compound  functional  unrelaxed work of separation [J/m²]
ZrTe2–ML MoTe2 interface  ML-r²SCAN+rVV10  0.27